Compound & Symmetry & Theory & C13 [GPa] \\
\hline
Hf₅Si₃ & I4/mcm & ML-r2SCAN & 84 \\
MgGe₂F₆ & C2/c & ML-r2SCAN+U+rVV10 & 12 \\
MgGeSnO₆ & P-31c & ML-r2SCAN & 87 \\
Sc₅CoAg₂BiPd₉ & Pmm2 & ML-r2SCAN & 94 \\
MnTlRhO₆ & P4₂nm & ML-r2SCAN+U & 144 \\
Mg28Al3In7Re5Sn7 & P63/mmc & ML-r2SCAN & 33 \\
NaHg₃GaS₅ & P1 & ML-r2SCAN & 30 \\
Na₃Hg₂In₃Te₈ & P-4 & ML-r2SCAN+rVV10 & 19 \\